These calculated values have been blurred a little, so none is exact

[approximate HSE06] monoclinic HfO2 (space group P21/c), C on O's site next to interstitial H: binding energy (positive if they attract) (C_O(-2) + H_i(-1) → C_O–H_i(-3)) = -0.11 eV